Estimates from a network trained on simulations.

a-Hf₀.₇₂Lu₀.₂₄Si₀.₀₄O₀.₇₅₂N₀.₇₅₂ | ML-r²SCAN+rVV10 (remark: a learned potential made the glass) | dens.: 9.75 g/cm³
Ba₈Pr₄CuW₃O₂₄ in I4/mmm, no. 139 | ML-DFT (r2SCAN) | conduction-band effective mass: 2.18 mₑ
Pt₃Sn (111)/Ti-terminated Ti₃AlC₂ (0001) | ML-r²SCAN+rVV10 (remark: this method failed a lab check) | reversible work per unit area to separate the interface into two free surfaces: 5.08 J/m2
La₃Zn₂Sn₃ (010) surface in Cmcm, no. 63 | ML-RPBE | OH adsorption energy (RPBE): -1.38 eV
OsNi₂Sb in P6₄22, no. 181 | ML-PBEsol+SOC | resistivity ρ at 300 K: 71 micro-ohm cm
Y₃VGa₃Ge₂ in P2/m, no. 10 | ML-DFT (r2SCAN) | modulus of rigidity (G): 60 GPa
Fe₆₁Hf₂₄Co₁₅ amorphous alloy | ML-DFT (r2SCAN) (remark: a learned potential made the glass) | dens.: 10.26 g/cm³
a-Ge₁₄Si₉Te₇₇ | ML-r²SCAN+D3 (remark: a learned potential made the glass) | estimated electronic band gap ignoring tail states: 1.00 eV